Estimates, from a fitted model

# ML-estimated band gap [electron volts]; ML-estimated static relative permittivity; ML-estimated atomic volume [Å³]
InP0.84Sb0.16 0.97 13.8 26.7
EuSbCuS₃ 1.44 18.1 22.6
tetragonal Cs₂CdGeS₄ (I4̄2m) 3.29 8.0 30.4
Li₂Si₂Pb₂O₇ 4.50 14.7 13.47
Ni₀.₇₅Fe₀.₂₅O 3.05 13.2 9.45
Ga0.6Fe0.4SbH9C3Cl3 3.04 4.75 14.11
Li₄Ga₄Si₂HgTe₁₃ 1.42 11.9 29.2
monoclinic CoH₅Hg₅Cl₃ (P2₁/m) 2.78 14.0 17.96